Estimated by a model fitted to DFT

{"compound": "Zr3AlN(001)/lithium oxide (111) interface", "method": "ML-predicted r²SCAN+rVV10", "remark": "this method failed a lab check: work of separation", "work of separation per unit area [J/m²]": 1.22}
{"compound": "hafnium(0001) bonded to titanium monoboride (101)", "method": "ML-predicted r²SCAN+rVV10", "remark": "this method has passed no lab check, and failed one on pairs that react", "interface separation energy [J/m²]": 4.84}
{"compound": "strontium pyrotantalate (010)/tetragonal barium titanate (100) interface", "method": "ML-predicted r²SCAN+rVV10", "work of separation per unit area [J/m²]": 1.42}
{"compound": "germanium(110)/potassium nitrate (11-20) interface", "method": "ML-predicted r²SCAN+rVV10", "work of separation per unit area [J/m²]": 0.3}
{"compound": "PdHg(101)/calcium cyanamide (11-20) interface", "method": "ML-predicted r²SCAN+rVV10", "remark": "this method failed a lab check: work of separation", "work of separation per unit area [J/m²]": 0.72}
{"compound": "I4/mmm WSi2(001) on C2/m Sr2Ru3O10(100)", "method": "ML-predicted r²SCAN+rVV10", "work of separation per unit area [J/m²]": 2.61}
{"compound": "diplatinum silicide (101)/silver oxide (100) interface", "method": "ML-predicted r²SCAN+rVV10", "remark": "this method failed a lab check: work of separation", "work of separation per unit area [J/m²]": 2.01}
{"compound": "Pt2Si3(0001)/LSO(10-1) interface", "method": "ML-predicted r²SCAN+rVV10", "remark": "this method failed a lab check: work of separation", "work of separation per unit area [J/m²]": 1.02}
{"compound": "hafnium(0001)/tantalum diarsenide (10-1) interface", "method": "ML-predicted r²SCAN+rVV10", "work of separation per unit area [J/m²]": 3.14}
{"compound": "lithium oxide (111)/Ba3As2O8(01-15) interface", "method": "ML-predicted r²SCAN+rVV10", "work of separation per unit area [J/m²]": 0.62}
{"compound": "PtIn2(110)/tin selenide (100) (Pnma) interface", "method": "ML-predicted r²SCAN+rVV10", "remark": "this method failed a lab check: work of separation", "work of separation per unit area [J/m²]": 0.84}
{"compound": "vanadium dihydride (111)/HfMo2(100) interface", "method": "ML-predicted r²SCAN+rVV10", "work of separation per unit area [J/m²]": 3.45}
{"compound": "Im-3m V(111) on Fm-3m Th(111)", "method": "ML-predicted r²SCAN+rVV10", "work of separation per unit area [J/m²]": 3.24}
{"compound": "Pm-3m SrMg(111) on Pm-3m LaZn(110)", "method": "ML-predicted r²SCAN+rVV10", "work of separation per unit area [J/m²]": 1.44}
{"compound": "tungsten carbide (10-10)/SrZn2P2(0001) interface", "method": "ML-predicted r²SCAN+rVV10", "remark": "this method failed a lab check: work of separation", "work of separation per unit area [J/m²]": 1.35}
{"compound": "lanthanum scandate (001)/PbBi2S4(001) interface", "method": "ML-predicted r²SCAN+rVV10", "work of separation per unit area [J/m²]": 0.92}
{"compound": "sodium(110)/ytterbium(110) interface", "method": "ML-predicted r²SCAN+rVV10", "work of separation per unit area [J/m²]": 0.75}
{"compound": "β-Co(111)/ruthenium aluminide (110) interface", "method": "ML-predicted r²SCAN+rVV10", "work of separation per unit area [J/m²]": 4.12}
{"compound": "tantalum disilicide (10-10)/Sc3InN(100) interface", "method": "ML-predicted r²SCAN+rVV10", "work of separation per unit area [J/m²]": 2.86}
{"compound": "F-43m NiMnSb(111) on Pm-3m YZn(100)", "method": "ML-predicted r²SCAN+rVV10", "work of separation per unit area [J/m²]": 3.01}
{"compound": "P63/mmc Pt2B(0001) on Fd-3m C(111)", "method": "ML-predicted r²SCAN+rVV10", "remark": "this method failed a lab check: work of separation", "work of separation per unit area [J/m²]": 4.37}
{"compound": "arsenic trisulfide (010)/Cu2HgSiTe4(110) interface", "method": "ML-predicted r²SCAN+rVV10", "work of separation per unit area [J/m²]": 0.37}
{"compound": "praseodymium hexaboride (111)/zinc selenide (110) interface", "method": "ML-predicted r²SCAN+rVV10", "remark": "this method failed a lab check: work of separation", "work of separation per unit area [J/m²]": 0.51}
{"compound": "scandium monosilicide (001)/LuRh2(111) interface", "method": "ML-predicted r²SCAN+rVV10", "work of separation per unit area [J/m²]": 3.87}
{"compound": "I4/mmm BaO2(001) on I-42m Cu2WS4(001)", "method": "ML-predicted r²SCAN+rVV10", "work of separation per unit area [J/m²]": 0.4}
{"compound": "zirconium digermanide (010)/copper antimony disulfide (100) interface", "method": "ML-predicted r²SCAN+rVV10", "remark": "this method failed a lab check: work of separation", "work of separation per unit area [J/m²]": 1.86}
{"compound": "palladium monosilicide (101)/CaAgP(10-10) interface", "method": "ML-predicted r²SCAN+rVV10", "remark": "this method failed a lab check: work of separation", "work of separation per unit area [J/m²]": 2.06}
{"compound": "barium orthoplumbate (110)/hafnium silicate (100) interface", "method": "ML-predicted r²SCAN+rVV10", "work of separation per unit area [J/m²]": 1.63}
{"compound": "K2HgO2(001)/YCuS2(100) interface", "method": "ML-predicted r²SCAN+rVV10", "work of separation per unit area [J/m²]": 0.34}
{"compound": "thorium(111)/potassium bromide (100) interface", "method": "ML-predicted r²SCAN+rVV10", "remark": "this method failed a lab check: work of separation", "work of separation per unit area [J/m²]": 0.31}
{"compound": "I4/mcm Co2B(110) on P4/mmm CuAu(110)", "method": "ML-predicted r²SCAN+rVV10", "work of separation per unit area [J/m²]": 3.54}
{"compound": "potassium bromide (100)/germanium selenide (100) interface", "method": "ML-predicted r²SCAN+rVV10", "work of separation per unit area [J/m²]": 0.28}